1. K(110)/BeAl₂O₄(101) interface: ML-r2SCAN+rVV10 (remark: this method failed a lab check) work of separation 0.77 J/m²
2. Na(110) on SiO2(001) (α-cristobalite structure): ML-r2SCAN+rVV10 (remark: this method failed a lab check) work of separation 1.71 J/m²
3. In(101)/ReO₃(110) interface: ML-r2SCAN+rVV10 (remark: this method failed a lab check) work of separation 0.74 J/m²
4. Fe(110)/PtCoO₂(01−12) interface: ML-r2SCAN+rVV10 (remark: this method failed a lab check) work of separation 3.28 J/m²
5. W(110)/C49-type TiSi₂(111) interface: ML-r2SCAN+rVV10 (remark: this method failed a lab check) work of separation 4.32 J/m²
6. Tl(0001)/Li₃PO₄(110) interface: ML-r2SCAN+rVV10 (remark: this method failed a lab check) work of separation 0.29 J/m²
7. Co(0001)/Ta₂C(0001) interface: ML-r2SCAN+rVV10 (remark: this method failed a lab check) work of separation 5.37 J/m²
8. Pd(001)/HfN(001) interface: ML-r2SCAN+rVV10 (remark: this method failed a lab check) work of separation 4.09 J/m²
9. Pd(111)/TaB(111) interface: ML-r2SCAN+rVV10 (remark: this method failed a lab check) work of separation 4.68 J/m²
10. W(110)/Al-ended LiAlO₂(101) interface: ML-r2SCAN+rVV10 (remark: this method failed a lab check) work of separation 2.12 J/m²
11. CuZn(110)/MoB(110) interface: ML-r2SCAN+rVV10 (remark: this method failed a lab check) work of separation 3.11 J/m²
12. Pd(001)/MgCO₃(10−14) interface: ML-r2SCAN+rVV10 (remark: this method failed a lab check) work of separation 0.66 J/m²
13. Au(001)/Sr-ended SrHfO₃(010) interface: ML-r2SCAN+rVV10 (remark: this method failed a lab check) work of separation 0.88 J/m²
14. Cd(0001)/ZnAl₂O₄(001) interface: ML-r2SCAN+rVV10 (remark: this method failed a lab check) work of separation 0.53 J/m²
15. Ag(001)/B-ended NbB₂(0001) interface: ML-r2SCAN+rVV10 (remark: this method failed a lab check) work of separation 2.41 J/m²
16. Rh(111)/TiO2-ended BaTiO₃(001) interface: ML-r2SCAN+rVV10 (remark: this method failed a lab check) work of separation 1.86 J/m²
17. Li(110)/rutile-type SiO₂(110) interface: ML-r2SCAN+rVV10 (remark: this method failed a lab check) work of separation 1.73 J/m²
18. Tl(0001)/Ti-ended Ti₂SC(0001) interface: ML-r2SCAN+rVV10 (remark: this method failed a lab check) work of separation 2.44 J/m²
19. Ni(001)/4H-type SiC(10−10) interface: ML-r2SCAN+rVV10 (remark: this method failed a lab check) work of separation 3.75 J/m²
20. Cu₃Au(111)/Li₃PO₄(110) interface: ML-r2SCAN+rVV10 (remark: this method failed a lab check) work of separation 0.51 J/m²
21. TiN(001) on BaO(110) (rock salt structure): ML-r2SCAN+rVV10 (remark: this method failed a lab check) work of separation 1.14 J/m²
22. Ni(001) on Mo-ended Mo3Si(110) (A15 structure): ML-r2SCAN+rVV10 (remark: this method failed a lab check) work of separation 4.82 J/m²
23. Pd(001) on NbO(110) (niobium monoxide structure): ML-r2SCAN+rVV10 (remark: this method failed a lab check) work of separation 3.66 J/m²
24. In(101)/β-gallia-type Al₂O₃(100) interface: ML-r2SCAN+rVV10 (remark: this method failed a lab check) work of separation 0.36 J/m²